ML estimates for known or invented materials (not simulated directly)

| Crystal | Method | Interfacial energy [J/m^2] |
|---|---|---|
| ScNi2Ga on Ge(001) | ML-DFT (r2SCAN) | 0.16 |
| Fe3Si on Si(111), with segregated P | ML-DFT (r2SCAN) | 1.47 |
| MoNi4 on top of N-terminated diamond(001) | ML-DFT (r2SCAN) | 3.39 |
| CuAl2 on top of AlN(10-10) | ML-DFT (r2SCAN) | 1.70 |